Machine-learning estimates for possibly hypothetical materials:

| compound | space group | system | theory | remark | result |
|---|---|---|---|---|---|
| HfO2(001) (tetragonal zirconia type) with a Tl(0001) overlayer | - | - | ML-r2SCAN+rVV10 with HSE06 band edges | - | φBn 1.26 eV |
| Ti4P3/O-terminated diamond(111) | - | - | ML-r2SCAN | - | interfacial energy per unit area (γ_int) -5.36 J m⁻² |
| glassy Zn0.47Sn0.24In0.25Al0.04O1.39 | - | - | ML-r2SCAN+rVV10 | a learned potential made the glass | energy of formation ΔEf -1.75 eV per atom |
| La2AgIn | P4/mmm | - | ML-r2SCAN | - | predicted band gap Eg 0.00 eV |
| BiAuSe6I3Cl2 | P-1 | - | ML-r2SCAN+rVV10 | - | electron effective mass m* 2.68 m0 |
| Eu4OCl6 | P6_3mc | chlorine vacancy (V(Cl)) diffusion, ion charge: -1, path: the easiest | ML-HSE06 on a learned potential's paths | - | migration barrier 0.50 eV |
| Mg3TeSe2 | Imm2 | (011) face | ML-r2SCAN | - | IP 6.09 eV |
| Ba12CaTlAs2P9 | C2/m | - | ML-r2SCAN+rVV10 | - | effective mass (holes) 1.39 m0 |
| Gd3YO6 | Cmc2_1 | (110) face | ML-r2SCAN | - | IP 5.09 eV |
| Zn(0001) on TiO2(101) (anatase structure) | - | - | ML-r2SCAN+rVV10 with HSE06 band edges | - | φBn 0.17 eV |
| Bi4Ge5CO18 | Pm | - | ML-HSE06 | - | predicted band gap Eg 4.20 eV |
| Nb3Pb/AlGaAs2(001) | - | - | ML-r2SCAN with HSE06 band edges | this method failed a lab check | φBn 0.89 eV |
| monolayer PtSe2 on TiSe2 | - | - | ML-r2SCAN+rVV10 | - | unrelaxed W_sep 0.28 J m⁻² |
| WIr/GaN(000-1) | - | - | ML-r2SCAN with HSE06 band edges | this method failed a lab check | φBn 1.29 eV |
| PtIn2/AlP(110) | - | - | ML-r2SCAN with HSE06 band edges | this method failed a lab check | φBn 0.96 eV |
| Si-terminated caesium chloride-type RuSi(111) with a Ti(0001) overlayer | - | - | ML-r2SCAN+rVV10 | this method failed a lab check | work of separation 4.49 J m⁻² |